# Surrogate-model predictions for possibly hypothetical materials (not calculations)

BaSn$_3$S$_4$ (barium tin sulfide) (space group P2$_1$/m, No. 11) by ML-r²SCAN+rVV10 => CBM effective mass 0.4 m₀
K3(P2O7)2 (space group P21/c) by ML-r2SCAN => CBM effective mass 29 m₀